Estimates, from a fitted model

Sample: NaSe2Br5. Known ML-estimated bulk modulus: 10.2 gigapascals.